Compound & Symmetry & System & Functional & Result \\
\hline
Li$_{3}$Ni$_{4}$CoGa$_{8}$ & C2/m & (11$\bar{1}$) surface plane & ML-RPBE & RPBE adsorption energy of Cl -1.42 eV \\
CaIn$_{6}$Cr$_{2}$ & P4/mmm & (112) surface plane & an ML model of the study of adsorption in HSE06+D4 (starting from r²SCAN's structures) & O* adsorption energy ΔE$_{ads}$ (hybrid DFT, HSE06+D4) -0.84 eV \\
La$_{2}$Cu$_{7}$Ga$_{3}$ & P2/m & (10$\bar{3}$) surface plane & ML-RPBE & RPBE adsorption energy of O -1.57 eV \\
Co9Ni3Bi3P & P-3 & (0001) surface & ML-r²SCAN & energy of fluorine adsorption with the regularized-restored SCAN (r²SCAN) functional 0.39 eV \\
Cr$_{3}$Fe & Pmmm & (001) surface plane & ML-r²SCAN & energy of oxygen adsorption with the regularized-restored SCAN (r²SCAN) functional -1.62 eV \\
ThTe$_{7}$O$_{16}$ & P2/m & (201) surface plane & an ML model of the study of adsorption in HSE06 (starting from r²SCAN's structures) & adsorption energy E$_{ads}$ of H at the HSE06 level 0.10 eV \\
NiAgSb$_{2}$ & P$\bar{3}$m1 & (10$\bar{1}$0) surface plane & ML-RPBE & RPBE adsorption energy of H 0.17 eV \\
Rh$_{5}$Se$_{4}$ & I4/m & (110) surface plane & ML-RPBE & RPBE adsorption energy of S -0.18 eV \\
Bi2Al8O15 & C2/c & (100) surface & ML-RPBE & RPBE adsorption energy of H 0.44 eV \\
SrBi$_{2}$O$_{4}$ & Pnma & (001) surface plane & an ML model of the study of adsorption in HSE06+D4 (starting from r²SCAN's structures) & F* adsorption energy ΔE$_{ads}$ (hybrid DFT, HSE06+D4) 0.77 eV \\
Sr$_{3}$Ga$_{6}$Po$_{2}$Te$_{2}$Pd$_{10}$ & Amm2 & (111) surface plane & ML-RPBE & RPBE adsorption energy of Cl -1.33 eV \\
YThPd15Se10S4 & P23 & (110) surface & an ML model of the study of adsorption in HSE06+D4 (starting from r²SCAN's structures) & H* adsorption energy ΔE$_{ads}$ (hybrid DFT, HSE06+D4) -0.40 eV \\